Surrogate-model predictions

With ML-predicted HSE06, we obtain for the Cu_i defect paired with an interstitial Be atom at nearest-neighbour distance in monoclinic HfO2 (remark: shallow levels aren't counted) a transition level above valence band (-1/-3) of 5.65 eV.
With ML-estimated HSE06, we obtain for the Sb_Si-Ti_Si complex in 4H-SiC a binding energy associated with Sb_Si(+1) + Ti_Si(0) → Sb_Si–Ti_Si(+1) of 0 eV.